Estimated by a model fitted to DFT

LuPd(100) [Pm3̄m] with a Hf₂Ge(211) [I4/mcm] overlayer | ML-estimated r²SCAN+rVV10 | interface separation energy: 3.09 J/m2
P4/mbm YB4(001) on Pm-3m SmRh(100) | ML-estimated r²SCAN+rVV10 | interface separation energy: 4.56 J/m2
Sn(100) [I4₁/amd] with a Hf₃AlN(010) [Cmcm] overlayer | ML-estimated r²SCAN+rVV10 | interface separation energy: 3.21 J/m2
Ta₆S(101̄) [C2/c] with an AlB₂(0001) [P6/mmm] overlayer | ML-estimated r²SCAN+rVV10 | interface separation energy: 4.06 J/m2
Li(110) [Im3̄m] with a TiSi₂(021) [Cmcm] overlayer | ML-estimated r²SCAN+rVV10 | interface separation energy: 2.23 J/m2
LaCd(110) [Pm3̄m] with an AuSn(0001) [P6₃/mmc] overlayer | ML-estimated r²SCAN+rVV10 | interface separation energy: 2.37 J/m2
CuAu₃(111) [Pm3̄m] with a LaS(100) [Fm3̄m] overlayer | ML-estimated r²SCAN+rVV10 | interface separation energy: 1.94 J/m2
ZrO₂(110) [Fm3̄m] with an Y₅Si₃(101̄0) [P6₃/mcm] overlayer | ML-estimated r²SCAN+rVV10 (remark: this method failed a lab check: work of separation) | interface separation energy: 2.79 J/m2
Pm-3m ScPt(110) on Im-3m Mo(100) | ML-estimated r²SCAN+rVV10 | interface separation energy: 3.64 J/m2
BaSiF₆(101̄0) [R3̄m] with a BaS₃(001) [P4̄2₁m] overlayer | ML-estimated r²SCAN+rVV10 | interface separation energy: 0.47 J/m2
Ni₂In₃(101̄0) [P3̄m1] with a Pt₂Si(101) [I4/mmm] overlayer | ML-estimated r²SCAN+rVV10 | interface separation energy: 2.62 J/m2
ZrRu(110) [Pm3̄m] with a NdSe(100) [Fm3̄m] overlayer | ML-estimated r²SCAN+rVV10 | interface separation energy: 2.01 J/m2
HfS₃(001) [P2₁/m] with an Ag₃Sn(100) [Pmmn] overlayer | ML-estimated r²SCAN+rVV10 (remark: this method failed a lab check: work of separation) | interface separation energy: 0.47 J/m2
P-6m2 MoP(0001) on Fm-3m BaO(100) | ML-estimated r²SCAN+rVV10 (remark: this method failed a lab check: work of separation) | interface separation energy: 1.4 J/m2
BaTe(100) [Fm3̄m] with a VN(100) [Fm3̄m] overlayer | ML-estimated r²SCAN+rVV10 (remark: this method failed a lab check: work of separation) | interface separation energy: 0.63 J/m2
MoTe₂(0001) [P6₃/mmc] with a MoB(001) [I4₁/amd] overlayer | ML-estimated r²SCAN+rVV10 (remark: this method failed a lab check: work of separation) | interface separation energy: 1.06 J/m2
BaSiO₃(001) [P2₁2₁2₁] with a MoSi₂(001) [I4/mmm] overlayer | ML-estimated r²SCAN+rVV10 (remark: this method failed a lab check: work of separation) | interface separation energy: 0.9 J/m2
film of Ca(111) on K2NiF4-structured Sr₂TiO₄(001) | ML-estimated r²SCAN+rVV10 (remark: this method failed a lab check: a work of adhesion's change between two substrates) | work of interfacial separation per unit area: 0.87 J/m2
Ta₃AlC₂(0001) [P6₃/mmc] with a NbC(100) [Fm3̄m] overlayer | ML-estimated r²SCAN+rVV10 | interface separation energy: 4.1 J/m2
SrSe(100) [Fm3̄m] with a PtS(001) [P4₂/mmc] overlayer | ML-estimated r²SCAN+rVV10 | interface separation energy: 0.34 J/m2
MoTe₂(0001) [P6₃/mmc] with a Ru₇B₃(112̄0) [P6₃mc] overlayer | ML-estimated r²SCAN+rVV10 (remark: this method failed a lab check: work of separation) | interface separation energy: 1.53 J/m2
P42/mnm V8N(110) on Fm-3m YSb(100) | ML-estimated r²SCAN+rVV10 | interface separation energy: 2.62 J/m2
YbHg(100) [Pm3̄m] with a BaNb₄O₆(100) [P4/mmm] overlayer | ML-estimated r²SCAN+rVV10 | interface separation energy: 2.06 J/m2
Sc₂Te₃(001) [Fddd] with a LaPb₃(110) [Pm3̄m] overlayer | ML-estimated r²SCAN+rVV10 (remark: this method failed a lab check: work of separation) | interface separation energy: 0.93 J/m2
Ga₂AsP(100) [P4̄m2] [zincblende (110)] with a Sc₅Si₃(101̄0) [P6₃/mcm] overlayer | ML-estimated r²SCAN+rVV10 (remark: this method failed a lab check: work of separation) | interface separation energy: 2.32 J/m2
film of Ca(001) on TaN(101̄1) (ε-TaN type) | ML-estimated r²SCAN+rVV10 (remark: this method has passed no lab check, and failed one on pairs that react) | work of interfacial separation per unit area: 2.21 J/m2
TiRu(100) [Pm3̄m] with a Ho(101̄0) [P6₃/mmc] overlayer | ML-estimated r²SCAN+rVV10 | interface separation energy: 4.16 J/m2
Hf₅Ge₃(101̄1) [P6₃/mcm] with a Ta₄AlC₃(0001) [P6₃/mmc] overlayer | ML-estimated r²SCAN+rVV10 | interface separation energy: 3.76 J/m2
Si(110) [Fd3̄m] with a GaSb(110) [F4̄3m] overlayer | ML-estimated r²SCAN+rVV10 | interface separation energy: 1.61 J/m2
PrHg(110) [Pm3̄m] with a Cu₁₅Si₄(110) [I4̄3d] overlayer | ML-estimated r²SCAN+rVV10 | interface separation energy: 2.44 J/m2
Cu(110) [Fm3̄m] with a LuRh₂(110) [Fd3̄m] overlayer | ML-estimated r²SCAN+rVV10 | interface separation energy: 4.19 J/m2
P-3m1 Ta2C(10-10) on P41212 Ti5Si4(001) | ML-estimated r²SCAN+rVV10 | interface separation energy: 5.16 J/m2